This document contains no calculations or measurements, only machine-learned estimates of what each named method would give. Some random noise has been added.

According to ML-estimated DFT (r2SCAN), the dopant segregation energy (best interface site relative to the semiconductor interior, negative if the interface is preferred) for the ZrW2 (relaxed from COD 1540828)/Si(100) heterointerface hosting a single Cr interstitial (remark: an idealized interface) equals -2.2 eV.
In this work, the segregation energy per atom (most stable interface position minus a position inside the semiconductor) for the S_i defect at the interface of Cr3Si on SiGe(100) (remark: an idealized interface) at the ML-estimated DFT (r2SCAN) level is about -1.72 eV.
The ML-estimated DFT (r2SCAN) value of the segregation energy (final minus initial energy as the dopant leaves the semiconductor interior for the best interface site) for the O interstitial at an interface site in the Mo (bcc)/Si(111) stack (remark: an idealized interface) is about -0.90 eV.
For the dopant segregation energy (positive if the dopant prefers the semiconductor interior to every interface site) of B at a site normally held by Si at the junction of BaGe6 and Si(100) (remark: an idealized interface), ML-estimated DFT (r2SCAN) yields -0.7 eV.
Estimated segregation energy (negative when the best interface site is more stable than a site inside the semiconductor) for an extra Ru atom between lattice sites at the interface of SiGe(100) with an overlayer of Pt2Si (ThH2 type) (remark: an idealized interface) (ML-estimated DFT (r2SCAN)): -0.6 eV.
ML-estimated DFT (r2SCAN) segregation energy (negative when the best interface site is more stable than a site inside the semiconductor) for substitutional Sb on the Si site where La3In (relaxed from COD 1538828) meets SiGe(110) (remark: an idealized interface): about -1.4 eV.
Modelling the Au interstitial at the interface that Ge(110) forms with Os (hcp) (remark: an idealized interface) with ML-estimated DFT (r2SCAN), one finds that the segregation energy (best interface site versus semiconductor bulk, negative values favour pile-up) is about -2.4 eV.
The interfacial segregation energy for a single Li interstitial where Ni meets Si(100) (remark: an idealized interface), according to ML-estimated DFT (r2SCAN), is -1.0 eV.
The ML-estimated DFT (r2SCAN) best-site segregation energy for the alpha-FeSi2 (tetragonal)/SiGe(100) heterointerface hosting the Al-on-Si substitution (remark: an idealized interface) is -0.8 eV.
ML-estimated DFT (r2SCAN) predicts the interfacial dopant segregation energy for the Al_i defect at the interface of CaGe on Ge(110) (remark: an idealized interface) to be -1.10 eV.
What does ML-estimated DFT (r2SCAN) give for the minimum segregation energy (interface minus semiconductor interior, at the most favourable site) of O at an interstitial site where Y0.8Sr0.2O1.4 meets Si(100) (remark: an idealized interface; a learned potential made the glass)? -1.1 eV.
